Estimated by a model fitted to DFT

estimated r2SCAN+rVV10 gives the MgAu(110) [Pm-3m]/PdGe(101) [Pnma] interface an ideal work of separation of 2.05 J m-2.

estimated r2SCAN+rVV10 predicts that Zr(0001) on Mo<sub>2</sub>C(101) (remark: this method has passed no lab check, and failed one on pairs that react) has an ideal work of separation of 4.65 J m-2.